formula	symmetry	system	method	remark	result
Y2ThPd	P-43m	(211) surface	ML-r²SCAN	-	electron work function 3.11 eV
Be₅SeS₄	I-4m2	antisite Se on the Be sublattice	ML-r2SCAN with HSE06 band edges	further charges may be stable	(0/−1) CTL above the VBM 2.52 eV
amorphous Al₀.₄₃In₀.₃₇W₀.₂O₁.₈	-	-	ML-r2SCAN+rVV10	a learned potential made the glass	Young's modulus (Y) 99 GPa
amorphous Te₀.₅₅S₀.₃₅Sb₀.₁	-	-	ML-r2SCAN with HSE06's shift	a learned potential made the glass; this method failed a lab check	estimated band gap energy by the Tauc method 0.65 eV